Output of a DFT surrogate for real and hypothetical materials.

[ML-r²SCAN] orthorhombic perovskite NdRuO3: mean sound speed = 3.3 km/s
[ML-r²SCAN] LaZr2AlO7 (space group P-1): hydrostatic bulk modulus = 154 GPa
[ML-r²SCAN] Mn3Pd4Ge4 (space group Immm): mean sound speed = 2.3 km/s
[ML-r2SCAN+rVV10 shifted to the HSE06 gap] FrNaPa2H4Cl16 (space group P-1): refractive index at long wavelengths = 1.7